ML estimates for real and hypothetical materials

formula & space group & method & energy of the lowest non-ferromagnetic order relative to the ferromagnetic state [meV per magnetic atom] \\
\hline
Gd2P2RuPt3 & Fmm2, no. 42 & ML-r2SCAN meta-GGA & 0 \\